{"formula": "Ba5Si3TcF26", "sg": "P21", "xc": "ML-hybrid DFT (HSE06)", "electronic permittivity": 2.2}
{"formula": "C2/m NbSb2(001) on Pm-3m KMgF3(110), fit 2", "xc": "ML-r2SCAN+rVV10 with HSE06 band edges", "remark": "this method failed a lab check", "electron barrier [eV]": 2.5}
{"formula": "a-SiO2 with a Sr overlayer", "xc": "ML-DFT (r2SCAN)", "remark": "a learned potential made the glass", "unrelaxed work of separation [J/m²]": 3.2}
{"formula": "ordered TiMnRhIn0.5Ga0.5", "sg": "P-4m2", "xc": "ML-DFT (r2SCAN)", "formation energy [eV/atom]": -0.5}
{"formula": "Na2Pu2NbBiO10", "sg": "Pm", "xc": "ML-r2SCAN+U", "hole mass [m_e]": 4}
{"formula": "La2Ga9Fe", "sg": "P4/mmm", "xc": "ML-DFT (r2SCAN)", "plasma frequency [eV]": 3.3}
{"formula": "VIr3/β-Ga2O3(001) interface", "xc": "ML-r2SCAN with HSE06 band edges", "remark": "this method failed a lab check", "electron barrier [eV]": 0.6}
{"formula": "amorphous arsenic-selenium (22 at.% As and 78 at.% Se)", "xc": "ML-r2SCAN+D3", "remark": "a learned potential made the glass", "formation energy [eV/atom]": 0.0}
{"formula": "Sc3HfGa", "sg": "P21/m", "xc": "ML-DFT (r2SCAN)", "plasma frequency [eV]": 1.9}
{"formula": "NiAl(110) deposited on α-cristobalite-type SiO2(101)", "xc": "ML-r2SCAN+rVV10 with HSE06 band edges", "electron barrier [eV]": 3.9}
{"formula": "interface of GaAs1−xSbx (x = 0.875) with In0.5Al0.1875Ga0.3125As0.8125Sb0.1875, coherently strained to (001)-oriented GaSb", "xc": "ML-HSE06 with spin–orbit coupling", "remark": "this method failed a lab check", "hole barrier from the first layer into the second [eV]": 0.4}
{"formula": "Zn7In11Cu4P7S15", "sg": "C2/m", "xc": "ML-DFT (r2SCAN)", "remark": "without LO-TO splitting", "highest zone-center phonon [cm-1]": 386}
{"formula": "KBa2(BO3)F2", "sg": "Pm", "xc": "ML-hybrid DFT (HSE06)", "electronic permittivity": 2.5}
{"formula": "Ti4TlC2 (10-13) surface", "sg": "P63/mmc", "xc": "ML-DFT (r2SCAN)", "work function [eV]": 3.7}
{"formula": "VCr2B2 (201) surface", "sg": "P4/mbm", "xc": "ML-DFT (r2SCAN)", "work function [eV]": 4.8}
{"formula": "SrTh2B2O8", "sg": "R-3m", "xc": "ML-DFT (r2SCAN)", "electronic permittivity": 4.2}
{"formula": "MgMnSiS4", "sg": "Imma", "xc": "ML-DFT (r2SCAN)", "remark": "without LO-TO splitting", "highest zone-center phonon [cm-1]": 443}
{"formula": "Hf2(BO4)(PO4)", "sg": "I-4", "xc": "ML-DFT (r2SCAN)", "estimated band gap [eV]": 4.7}
{"formula": "La4GeTeSe2", "sg": "P2/m", "xc": "ML-DFT (r2SCAN)", "shear modulus [GPa]": 36}
{"formula": "Ta3SnC (110) surface", "sg": "Cmcm", "xc": "ML-DFT (r2SCAN)", "adsorption energy of F by r2SCAN [eV]": -2.2}
{"formula": "amorphous Ta46Ti36Bi18 oxide", "xc": "ML-r2SCAN+rVV10", "remark": "a learned potential made the glass", "density [g/cm³]": 6.8}
{"formula": "interface of β-AlxIn1−xGaO3 (x = 0.5) with β-Al1.5In0.25Ga0.25O3, coherently strained to (001)-oriented β-Al1.25In0.5Ga0.25O3", "xc": "an ML model of a dielectric-dependent hybrid with spin–orbit coupling", "remark": "this method failed a lab check", "electron barrier from the first layer into the second [eV]": 0.9}
{"formula": "Sc7TiAs16Pt28Au4 (010) surface", "sg": "Pmmm", "xc": "ML-BEEF-vdW, on RPBE's structures", "adsorption energy of H by BEEF-vdW [eV]": -0.2}
{"formula": "PbTiTaO5", "sg": "P21", "xc": "ML-hybrid DFT (HSE06)", "electronic permittivity": 5.2}